Values estimated by a neural network (not first-principles results):

I4/mmm Gd2BiO2(101) on I-42d AgGaS2(110) by ML-r2SCAN+rVV10 (remark: this method failed a lab check) → work of separation (WoS) 1.1 J m-2
(3 1 -2)-oriented CaFe2Si4O12 surface (C2), from the bulk band edges by ML-r2SCAN+U → ionisation energy 7.9 eV
WBe16Sn7Ge8As32 (C2/c) by ML-DFT-HSE06 → estimated bandgap energy 0.8 eV
strontium (111) deposited on zinc oxide (11−20) by ML-r2SCAN+rVV10 with HSE06 band edges → electron barrier height -0.4 eV
Rb3LiCeMg3Cl14 (P-4m2) by ML-r2SCAN+rVV10 → hole effective mass mp* 4 m_e
InxGa1−xSb (x = 0.875)/aluminum antimonide heterojunction, coherently strained to (110)-oriented InSb by ML-HSE06 + SOC (remark: this method failed a lab check) → valence band offset ΔEv (positive if lower in AlSb) 0.2 eV
lead hafnate/strontium stannate heterojunction, coherently strained to (001)-oriented BaZr0.75Hf0.25O3 by an ML model of a dielectric-dependent hybrid + SOC (remark: this method failed a lab check) → valence band offset ΔEv (positive if lower in SrSnO3) 1.2 eV
(1 0 0)-oriented Sr2Pt4Sb3As surface (P-4m2) by ML-DFT-r2SCAN → E_ads(H) from r2SCAN -0.2 eV
K6Ba2SrThZr2S12 (P2/m) by ML-r2SCAN+rVV10 → estimated bandgap energy 1.9 eV
palladium (111) deposited on anatase-type titanium dioxide (101) by ML-r2SCAN+rVV10 with HSE06 band edges → electron barrier height 0.5 eV
glassy Ta0.32Nb0.26Ti0.23Ba0.19O2.1 by ML-r2SCAN with HSE06's shift (remark: a learned potential made the glass; this method failed a lab check) → estimated Eg (Tauc) 4.3 eV
amorphous Zn2Y2O5/gallium nitride gate stack by ML-r2SCAN with hybrid band edges (remark: a learned potential made the glass; this method failed a lab check) → conduction band offset (Zn2Y2O5 relative to GaN) 0.4 eV
YCrS3 (P-6m2) by ML-r2SCAN and HSE06 → εs 18
BaGaSbS4 (P21/m) by ML-r2SCAN+rVV10 → bulk modulus B 26 GPa
SiO2/HfO2 (amorphous, dipole layer: Bi oxide, cation dose: 10.9×10¹⁴/cm²) by ML-DFT-r2SCAN (remark: a learned potential made the glass; this method failed a lab check; the HfO2 is largely crystalline) → threshold voltage shift -0.72 V
P4/nmm lithium hydroxide (001) deposited on I4/mmm Cs2HgO2 (110), lattice match 3 by ML-r2SCAN+rVV10 (remark: this method failed a lab check) → work of separation (WoS) 0.4 J m-2
BaGa4O7 (C2/c) by ML-DFT-HSE06 → estimated bandgap energy 4.3 eV
Sn1−xOx (x = 0.46875)/Si1−xGex (x = 0.625) heterojunction, coherently strained to (110)-oriented Si0.25Ge0.75 by ML-HSE06 + SOC (remark: this method failed a lab check) → valence band offset ΔEv (positive if lower in Si0.375Ge0.625) -0.2 eV
Fd-3m germanium (100) on a F-43m indium phosphide (110) substrate by ML-r2SCAN+rVV10 with HSE06 band edges → valence band offset ΔEv (positive if lower in InP) 1.0 eV
BaW2O7 (P-1), at 300 K by ML-DFT-r2SCAN → isotopically pure lattice thermal conductivity 1.9 W/(m·K)
amorphous Al50Si50 oxynitride with 8% N by ML-DFT-r2SCAN (remark: a learned potential made the glass) → energy of formation -2.8 eV atom⁻¹
(1 1 2)-oriented Cu2SnO4 surface (I41/amd) by an ML model of the study of adsorption in HSE06 (starting from r2SCAN's structures) → energy of adsorption of CO from the Heyd–Scuseria–Ernzerhof (HSE06) functional -0.9 eV
Ge2SeS (R3), paired Ge-on-S and S-on-Ge antisites, charge: 0 by ML-DFT-r2SCAN → close anti-site pair energy 1.9 eV
Ba2Pd4As3P (P-4m2) by ML-DFT-r2SCAN → shear modulus G 35 GPa
zirconium nitride chloride monolayer contacted by vanadium ditelluride by ML-r2SCAN+rVV10 with HSE06 band edges (remark: this method failed a lab check) → electron barrier height 0.3 eV
potassium tantalate/Ba0.5Ca0.5Hf0.25Sn0.75O3 heterojunction, coherently strained to (001)-oriented SrTiO3 by an ML model of a dielectric-dependent hybrid + SOC (remark: this method failed a lab check) → valence band offset ΔEv (positive if lower in Ba0.5Ca0.5Hf0.25Sn0.75O3) 0.3 eV
(1 1 0)-oriented K7Ce8TlTe16 surface (P2221) by ML-r2SCAN+rVV10 → ionisation energy 3.6 eV
ZrCoSb2 (P4/nmm) by ML-DFT-r2SCAN → shear modulus G 55 GPa
SrYMgTaO6 (Pc), interstitial H atom by ML-DFT-HSE06 (remark: further charges may be stable) → (+/0) donor level above the valence band 4.4 eV
Ga5As3Se3 (Pmm2) by ML-DFT-r2SCAN → bulk modulus B 51 GPa
BeGaF5 (C2221), interstitial H, in the growth that favours it most by ML-r2SCAN with HSE06 band edges (remark: further charges may be stable) → formation energy (EF = Eg/2) 0.5 eV
(1 0 3)-oriented Ag6TlTe2 surface (P4/mmm) by ML-DFT-r2SCAN → work function 4.4 eV